Values estimated by a neural network for materials that may not exist (not calculations).

Cs2BiAuBr6 [Fm-3m], (311) surface | ML-r²SCAN | ionization potential (IP) 5.54 eV
gallium iron oxide (Ga3FeO7) [P-1, No. 2], (110) surface | ML-r²SCAN+rVV10 | ionization potential (IP) 7.05 eV
yttrium gallium nitride (YGa2N3) [C2/m, No. 12], (31-1) surface | ML-r²SCAN | ionization potential (IP) 4.16 eV
Ag2MoO4 [Pnma], (100) surface | ML-r²SCAN+rVV10 | ionization potential (IP) 6.08 eV
gadolinium vanadium bismuth oxide (GdV8Bi7O32) [Pmm2, No. 25], (100) surface | ML-r²SCAN | ionization potential (IP) 7.13 eV
yttrium oxide bromide (0001) [R-3m, No. 166] | ML-r²SCAN | ionization potential (IP) 7.45 eV
K2Ba3F8 [P-3m1], (0001) surface | ML-r²SCAN+rVV10 | ionization potential (IP) 6.33 eV
Bi3S4Cl (001) [C2/m, No. 12] | ML-r²SCAN | ionization potential (IP) 6.66 eV
Cd2NiAl2GeO8 (101) [P21/c, No. 14] | ML-r²SCAN+U | ionization potential (IP) 5.93 eV
rubidium uranium vanadium oxide (RbUV2O8) [P-3m1, No. 164], (01-11) surface | ML-r²SCAN+U | ionization potential (IP) 6.26 eV
barium metagermanate (10-14) [R-3c, No. 167] | ML-r²SCAN | ionization potential (IP) 5.72 eV
RbTlI7Br (131) [Cmcm, No. 63] | ML-r²SCAN+rVV10 | ionization potential (IP) 6.03 eV
lithium zinc vanadate (101) [Pnma, No. 62] | ML-r²SCAN+rVV10 | ionization potential (IP) 6.69 eV
Ga2GeO5 (001) [P-1, No. 2] | ML-r²SCAN | ionization potential (IP) 7.75 eV
strontium mercury oxide (SrHgO2) [I-42d, No. 122], (110) surface | ML-r²SCAN | ionization potential (IP) 4.47 eV
potassium magnesium bromide (KMgBr3) [C2/c, No. 15], (20-1) surface | ML-r²SCAN+rVV10 | ionization potential (IP) 6.69 eV
calcium gallium oxide (Ca2Ga2O5) [Pbam, No. 55], (110) surface | ML-r²SCAN | ionization potential (IP) 5.00 eV
barium silver titanium telluride (BaAg2TiTe4) [I-42m, No. 121], (100) surface | ML-r²SCAN | ionization potential (IP) 5.17 eV
LiBaBTe3 (10-1) [P21/c, No. 14] | ML-r²SCAN | ionization potential (IP) 4.69 eV
ordered Ba0.5Sr0.5Ag2SiS4 (011) [P222, No. 16] | ML-r²SCAN+rVV10 | ionization potential (IP) 4.50 eV
SnAs2S7 [C2/c], (100) surface | ML-r²SCAN | ionization potential (IP) 6.41 eV
silver gadolinium sulfide (AgGdS2) [R-3m, No. 166], (0001) surface | ML-r²SCAN | ionization potential (IP) 5.08 eV
Cd2SiTe4 (001) [Pc, No. 7] | ML-r²SCAN+rVV10 | ionization potential (IP) 5.38 eV
Ag2CdSiTe2S2 (130) [C2, No. 5] | ML-r²SCAN+rVV10 | ionization potential (IP) 5.47 eV